Surrogate-model predictions

[ML-estimated r2SCAN+rVV10] Ta (110) (Im-3m)/InGaN₂ (100) (Pmc2₁) [wurtzite (11-20)] interface (remark: this method failed a lab check: work of separation): work of separation = 3.5 J/m²